Tm2Hf2InAg (No. 119); ML-r2SCAN meta-GGA; interband part of Im ε(ω) at a photon energy of 1 eV: 36
Sr2La3In3Bi2Ir5Pt5 (No. 164); ML-r2SCAN meta-GGA; small-sphere absorption in water over the 700–1350 nm range: 5.6 μm²/μm³
BaSr2GeSe4 (P-1); ML-r2SCAN and r2SCAN+rVV10; birefringence magnitude: 0.13
Ti4CuO2 (Pma2); ML-r2SCAN meta-GGA; largest sphere-integrated spin magnetisation: 0.4 μB
Na6Ga3Ag4Pt4Rh (P-62m); ML-r2SCAN meta-GGA; elastic constant C11: 113 GPa
MgAl2Te4 (I4/m); ML-HSE06+D3; estimated minimum direct band gap: 2.6 eV
SnAsSe (No. 12), temperature: 300 K; ML-r2SCAN+rVV10; κL at 100 nm grain size: 3.2 W m⁻¹ K⁻¹
CaV2O4 (No. 70); ML-r2SCAN+U; speed of longitudinal sound waves: 6.7 km/s
W9In (No. 83); ML-r2SCAN meta-GGA; net spin moment: 0.00 μB/atom
Ba2LaZn4Cd2 (Cm); ML-r2SCAN meta-GGA; width of the hyperbolic frequency range: 0.00 eV
NdTlB3ClO9 (No. 160); ML-r2SCAN meta-GGA; hole polaron coupling constant (Froehlich alpha): 10
SrAuZn4 (Pmma); ML-r2SCAN meta-GGA; reflectivity (633 nm): 65 %